Estimated by a model fitted to DFT

diamond, diffusing Cr interstitials in charge state +1
functional: estimated r2SCAN
migration enthalpy: 1.96 eV

GeO2 in P3121, Sb migration by the interstitial mechanism, α-quartz, charge +1
functional: surrogate r2SCAN
migration barrier: 0.85 eV

4H-SiC in P63mc, Al on Si's site next to interstitial N
functional: estimated HSE06
binding energy of the neutral pair: 1.83 eV

sapphire (Al2O3), Ca occupying one Al site paired with the O_Al substitutional defect at nearest-neighbour distance
functional: surrogate HSE06
remark: shallow levels aren't counted
+2/+1 level relative to the VBM: 0.88 eV

zinc-blende GaP, In on Ga's site next to Ti on Ga's site
functional: ML-predicted HSE06
remark: shallow levels aren't counted
ε(0/-1) − E_V: 1.93 eV

hexagonal La2O3, complex of the S-on-O substitution and substitutional Y on the La site at nearest-neighbour separation
functional: estimated HSE06
remark: shallow levels aren't counted
transition level for +2/0 relative to the VBM: 2.08 eV

HfSiO4 in I41/amd, Y on Hf's site next to interstitial Fe
functional: ML-predicted HSE06
binding energy (positive if they attract) (Fermi level at the conduction band's bottom): -0.55 eV

Hf0.5Zr0.5O2 in hafnia's polar orthorhombic form, with Hf and Zr in alternate (001) planes, nearest-neighbour configuration of the Al-on-Zr substitution and In on the Hf sublattice
functional: estimated HSE06
remark: shallow levels aren't counted
location of ε(+1/0) above the valence band edge: 0.54 eV

bulk 2H-WSe2, +2 state of interstitial Zr atoms
functional: ML-estimated r2SCAN
migration barrier: 1.72 eV

zinc-blende GaAs in F-43m, Ti atom occupying a Ga site next to a Na interstitial
functional: surrogate HSE06
binding energy (Fermi level at mid-gap): 0.08 eV

wurtzite AlN in P63mc, Y at a site normally held by Al with the Re-on-Al substitution as its nearest neighbour
functional: ML-estimated HSE06
remark: shallow levels aren't counted
thermodynamic charge transition level (+2/+1) from the valence band: 2.15 eV

MgO in Fm-3m, nearest-neighbor pair of a Sc atom occupying a Mg site and a Sb_Mg substitution
functional: estimated HSE06
remark: shallow levels aren't counted
transition level for +3/+2 relative to the VBM: 2.51 eV

In2O3, +4 state of interstitial Ni atoms, bixbyite
functional: estimated r2SCAN
migration barrier: 1.7 eV

wurtzite GaN, interstitial F next to interstitial N
functional: ML-estimated HSE06
remark: shallow levels aren't counted
charge transition level (-1/-2) below the conduction band minimum: 0.17 eV

α-quartz SiO2 in P3221, Ga_O-Mg_Si complex
functional: ML-estimated HSE06
association energy for Ga_O(+1) + Mg_Si(-2) → Ga_O–Mg_Si(-1): 3.55 eV

monoclinic HfO2, first-neighbour pair formed by the P_Hf substitutional defect and Sn on the Hf sublattice
functional: ML-HSE06
remark: shallow levels aren't counted
ε(-3/-5) above the valence band maximum: 5.42 eV